non-crystalline Al0.54Bi0.25Mg0.21O1.4 / ML-r²SCAN+rVV10 (remark: a learned potential made the glass) / mass density (ρ): 5.03 g/cc
Ba4AgBiO6 (Cmcm), V_O, in the growth that favours it most / ML-r²SCAN with HSE06 band edges (remark: further charges may be stable) / defect formation enthalpy with the Fermi energy at midgap: 1.66 eV
LaFeRh11 (C2/m) / ML-r²SCAN / bulk modulus: 212 GPa
Sr2VF7 (P2_1/c) / ML-r²SCAN+U+rVV10 / shear modulus: 33.0 GPa
Na3HoSi2O7 (P6_3/m) / ML-r²SCAN / shear modulus: 37.7 GPa
Na2IrH5 (Pnma), V_Ir / ML-r²SCAN+rVV10 with HSE06 band edges (remark: further charges may be stable) / (1+/0) donor level above the valence band: 2.14 eV
copper niobium sulfide (I-4) / ML-r²SCAN+D4 / lattice contribution to the thermal conductivity at 300 K (directional average, single isotope per element, r2SCAN + BTE): 3.5 W m-1 K-1
RaSrZn2O2Se2 (P3m1), Se vacancy / ML-DD-RSH-CAM (remark: further charges may be stable) / (0/1-) acceptor level above the valence band: 3.66 eV
HoPd5Si (P4/mmm), (102) surface / ML-r²SCAN+rVV10 / work function φ: 4.41 eV
Fr3HgCl5 (Pnma) / ML-r²SCAN+rVV10 / effective mass of a hole (m*h): 6.9 m0
Mg16Sc3Ti3Zn2 (P1) / ML-r²SCAN / estimated band gap Eg: 0.00 eV
C12H11ClP4O2 (P-1) / ML-r²SCAN+rVV10 / average electron effective mass: 5.9 m0
PbTiO3(100) (P4mm)/Bi2TeO6(010) (Cmce) / ML-r²SCAN+rVV10 with HSE06 band edges / barrier height for holes going from PbTiO3 to Bi2TeO6: 0.92 eV
Ba3V4Mo2O19 (I-42m) / ML-HSE06 / optical permittivity ε_opt: 3.21
K(110) bonded to MgF2(101) (rutile structure) / ML-r²SCAN+rVV10 with HSE06 band edges / n-SBH: 1.30 eV
BiSbS4 (Pm), Ba on Bi's site / ML-HSE06 (remark: further charges may be stable) / (1+/0) donor level above the valence band: 0.37 eV